Output of a DFT surrogate for possibly hypothetical materials.

Calculations on a CaMg2/GaAs (110) Schottky junction with ML-r²SCAN yield an interface energy of -1.09 J/m².